Predictions of a model fitted to DFT

[an ML model of the study of adsorption in HSE06 (starting from r2SCAN's structures)] Ni2Pd in Immm, (001) surface: ΔE_O* (HSE06) = 0.7 eV